Properties predicted by machine learning for materials that may not exist:

Ni–Sc amorphous alloy (85 at.% Ni and 15 at.% Sc) was studied in ML-r²SCAN (remark: a learned potential made the glass; the modulus is about 15% above a fully relaxed glass's), where its Young's modulus equals 115 GPa.
Within ML-r2SCAN+rVV10, amorphous W65Mg20Zn15 oxide (remark: a learned potential made the glass) is found to have a Young's modulus of 47.8 GPa.